| Compound | Symmetry | System | Functional | Result |
|---|---|---|---|---|
| CaAc2O4 | I-42d | - | ML-r²SCAN+rVV10 | Tr(κ_L)/3 of the isotopically pure material at 300 K (BTE, r2SCAN functional) 2.2 W m-1 K-1 |
| YFe3(BO3)4 | C2/c | at 300 K | ML-r²SCAN+U | lattice thermal conductivity without isotope scattering 5 W m-1 K-1 |
| C1 N2 O1 Sr2 | Pnma | - | ML-r²SCAN | Tr(κ_L)/3 of the isotopically pure material at 300 K (BTE, r2SCAN functional) 3.0 W m-1 K-1 |
| O5 P1 Ta1 | Cc | at T = 300 K | ML-r²SCAN | lattice thermal conductivity without isotope scattering 5 W m-1 K-1 |